Surrogate-model predictions

monoclinic HfO2, Ba on the Hf sublattice directly beside one Mo atom in place of a host Hf atom | estimated HSE06 (remark: shallow levels aren't counted) | E(-1/-2) − E_VBM 3.77 eV